Machine-learning estimates, not calculations

| Compound | Theory | Remark | Work of separation [J m⁻²] |
|---|---|---|---|
| P-3m1 PtTe2(0001) on Pm-3m LaB6(111) | ML-r2SCAN+rVV10 | - | 0.66 |
| TbZn(100) with a HfB12(111) overlayer | ML-r2SCAN+rVV10 | - | 4.38 |
| V(110)/Si-terminated Mo3Si(110) | ML-r2SCAN+rVV10 | this method has passed no lab check, and failed one on pairs that react | 4.77 |
| Si(111) with a Rh(100) overlayer | ML-r2SCAN+rVV10 | this method failed a lab check: work of separation | 4.78 |
| monoclinic Ga2O3(100) with a CuAu3(110) overlayer | ML-r2SCAN+rVV10 | this method failed a lab check: work of separation | 0.91 |
| Fm-3m ZrB12(110) on Imm2 Cu2SnTe3(010) | ML-r2SCAN+rVV10 | - | 1.55 |
| RhTe(10-10) with a CaAg(111) overlayer | ML-r2SCAN+rVV10 | - | 1.59 |
| La(001)/InTaO4(−111) | ML-r2SCAN+rVV10 | this method failed a lab check: a work of adhesion's change between two substrates | 2.88 |
| RbLaO2(0001) with a CuBSe2(110) overlayer | ML-r2SCAN+rVV10 | - | 0.28 |
| V5Si3(101) with a Nb2B3(010) overlayer | ML-r2SCAN+rVV10 | - | 4.26 |
| W(110)/B-terminated Ta2B(001) | ML-r2SCAN+rVV10 | this method has passed no lab check, and failed one on pairs that react | 5.98 |
| Pm-3m RbCaF3(110) on F-43m InSb(110) | ML-r2SCAN+rVV10 | - | 0.69 |
| Co2B(211) with a Fe2B(211) overlayer | ML-r2SCAN+rVV10 | - | 5.17 |
| YGe(010) with an YbPd(111) overlayer | ML-r2SCAN+rVV10 | - | 2.44 |
| MgO2H2(0001) with an Y2C(0001) overlayer | ML-r2SCAN+rVV10 | this method failed a lab check: work of separation | 0.51 |
| CrSi2(10-10) with a K(110) overlayer | ML-r2SCAN+rVV10 | this method failed a lab check: work of separation | 1.04 |
| Sc(0001)/MoN(10−10) | ML-r2SCAN+rVV10 | this method has passed no lab check, and failed one on pairs that react | 3.83 |
| ZnP2(001) with an AlAs(100) overlayer | ML-r2SCAN+rVV10 | - | 1.03 |
| SrCaSi(001) with a PbO(100) overlayer | ML-r2SCAN+rVV10 | - | 0.65 |
| LiCoO2(10-14) with a ZrSe3(001) overlayer | ML-r2SCAN+rVV10 | - | 0.63 |
| Ca2SnO4(010) with a K2PdCl6(111) overlayer | ML-r2SCAN+rVV10 | - | 0.87 |
| P63/mmc Zr(0001) on I41/amd TaBO4(100) | ML-r2SCAN+rVV10 | this method failed a lab check: work of separation | 2.99 |
| TiSi(210) with an Au(111) overlayer | ML-r2SCAN+rVV10 | - | 2.25 |
| YN(100) with a CuAl2(110) overlayer | ML-r2SCAN+rVV10 | this method failed a lab check: work of separation | 1.59 |
| Ir(001)/TiSi(001) | ML-r2SCAN+rVV10 | this method has passed no lab check, and failed one on pairs that react | 4.86 |
| NdCd(110) with a ScB12(110) overlayer | ML-r2SCAN+rVV10 | - | 3.33 |
| CuAu(101)/CaMoO4(112) | ML-r2SCAN+rVV10 | this method failed a lab check: a work of adhesion's change between two substrates | 0.55 |
| TaN(10-10) (P-6m2) with a ScAs(100) overlayer | ML-r2SCAN+rVV10 | - | 0.95 |
| KF(100) with a BaSnO3(100) overlayer | ML-r2SCAN+rVV10 | - | 0.87 |
| Y(0001)/Ti-terminated PbTiO3(100) | ML-r2SCAN+rVV10 | this method failed a lab check: a work of adhesion's change between two substrates | 2.92 |
| AlTi4N3(0001) with a HfB2(10-11) overlayer | ML-r2SCAN+rVV10 | - | 4.43 |
| Pm(0001) with a Ho(0001) overlayer | ML-r2SCAN+rVV10 | - | 2.25 |